GaSi8Ni12Pt8 (No. 174) was studied in ML-DFT-r2SCAN, where its plasma frequency ω_p equals 2.67 eV.
MgAu5In4 (P1) was studied in ML-DFT-r2SCAN, where its formation energy from the elements equals -0.27 eV per atom.